Machine-learning estimates, not calculations

| Formula | Space group | System | Theory | Remark | Result |
|---|---|---|---|---|---|
| α-quartz SiO2 | - | Lu_Si-Mg_Si complex | ML-predicted HSE06 | - | binding energy of the +1 complex 2.6 eV |
| w-AlN | - | complex of substitutional Zn on the Al sublattice and a Zn atom occupying an Al site | ML-HSE06 | - | binding energy (positive if they attract) (Fermi level at the valence band's top) 0.06 eV |
| HfSiO4 | I41/amd | As on O's site next to Sn on Si's site | ML-predicted HSE06 | shallow levels aren't counted | energy of the +1/0 transition above the valence band top 2.77 eV |
| m-HfO2 | - | substitutional Hf on the O site in the first coordination shell of one Zr atom in place of a host Hf atom | estimated HSE06 | shallow levels aren't counted | E(+6/+4) − E_VBM 2.22 eV |
| 4H-SiC | - | V_C-K_i pair | surrogate HSE06 | shallow levels aren't counted | thermodynamic charge transition level (+2/+1) from the valence band 1.14 eV |